Estimates for ideal, clean interfaces

crystal; method; remark; work of separation per unit area [J/m^2]
TaN(10-10) [P-6m2] on pyrite-type RuTe2(100); estimated r2SCAN+rVV10; this method failed a lab check: work of separation; 0.64